Properties predicted by machine learning for possibly hypothetical materials (not calculations).

Calculations on a (11-20)-oriented surface of ordered ZnTe0.5Se0.5 in P3m1 (from the bulk band edges) with ML-r2SCAN+rVV10 yield an E_vac − E_VBM of 5.26 eV. With ML-DFT-r2SCAN, we obtain for a (102)-oriented surface of Ca3Sc2O5Te in P4/mmm (from the bulk band edges) an E_vac − E_VBM of 3.67 eV. Calculations on a (010)-oriented surface of CaVGe3O3F10 in P21/c (from the bulk band edges) with ML-DFT-HSE06 yield an E_vac − E_VBM of 6.11 eV. Calculations on the (110) surface of Bi2ZrO5 in Cmc21 (from the bulk band edges) with ML-DFT-r2SCAN yield an E_vac − E_VBM of 5.48 eV. Calculations on a (111)-oriented surface of Ca3WO6 (tricalcium tungstate) in C2/m (from the bulk band edges) with ML-DFT-HSE06 yield an E_vac − E_VBM of 6.95 eV. With ML-DFT-HSE06, we obtain for a (100)-oriented surface of Cu11Mg4O15 in Pmm2 (from the bulk band edges) an E_vac − E_VBM of 5.67 eV. With ML-DFT-r2SCAN, we obtain for a (110)-oriented surface of Pb3WS6 in C2/m (from the bulk band edges) an E_vac − E_VBM of 5.37 eV. With ML-r2SCAN+rVV10, we obtain for a (111)-oriented surface of Ba2Ag2USe5 in C2/m (from the bulk band edges) an E_vac − E_VBM of 4.51 eV. Calculations on a (101)-oriented surface of LaSc2BiO6 in C2/c (from the bulk band edges) with ML-DFT-r2SCAN yield an E_vac − E_VBM of 5.40 eV. Calculations on a (100)-oriented surface of NH4AgMoSe4 in I-4 (from the bulk band edges) with ML-r2SCAN+rVV10 yield an E_vac − E_VBM of 5.59 eV. Calculations on a (010)-oriented surface of Ag2FeSnS4 in Pc (from the bulk band edges) with ML-DFT-r2SCAN yield an E_vac − E_VBM of 5.56 eV. With ML-DFT-HSE06, we obtain for a (011)-oriented surface of Hg3BeAlSi2O8 in P21212 (from the bulk band edges) an E_vac − E_VBM of 7.30 eV. With ML-DFT-r2SCAN, we obtain for a (001)-oriented surface of Sr2(O2)F2 in C2/m (from the bulk band edges) an E_vac − E_VBM of 5.00 eV. Calculations on a (100)-oriented surface of MgMoO4 (magnesium molybdate) in I41/amd (from the bulk band edges) with ML-DFT-r2SCAN yield an E_vac − E_VBM of 8.58 eV. With ML-DFT-HSE06, we obtain for a (12-38)-oriented surface of Sr6SnNb4O18 in R-3m (from the bulk band edges) an E_vac − E_VBM of 6.49 eV. Calculations on a (001)-oriented surface of AgZnInSe3 in Cm (from the bulk band edges) with ML-r2SCAN+rVV10 yield an E_vac − E_VBM of 5.14 eV. Calculations on a (001)-oriented surface of Cu[Al(OH)4]Br in P4/n (from the bulk band edges) with ML-DFT-HSE06 yield an E_vac − E_VBM of 7.47 eV. With ML-DFT-HSE06, we obtain for a (11-1)-oriented surface of PoSeS in P21/m (from the bulk band edges) an E_vac − E_VBM of 5.73 eV. Calculations on a (001)-oriented surface of SrGd2O4 in Pnma (from the bulk band edges) with ML-DFT-HSE06 yield an E_vac − E_VBM of 6.20 eV. Calculations on the (11-2) surface of CsRbNpS3 in C2/c (from the bulk band edges) with ML-DFT-HSE06 yield an E_vac − E_VBM of 4.78 eV. Calculations on a (110)-oriented surface of Zn2SiO4 (zinc silicate) in Pnma (from the bulk band edges) with ML-DFT-r2SCAN yield an E_vac − E_VBM of 8.35 eV. Calculations on the (110) surface of Mg2Ge3O8 in C2/m (from the bulk band edges) with ML-DFT-HSE06 yield an E_vac − E_VBM of 8.77 eV. Calculations on the (107) surface of BaZn2Sn2O7 in I4/mmm (from the bulk band edges) with ML-DFT-HSE06 yield an E_vac − E_VBM of 6.68 eV. Calculations on a (10-14)-oriented surface of AlMoF6 in R-3 (from the bulk band edges) with ML-r2SCAN+U yield an E_vac − E_VBM of 8.20 eV.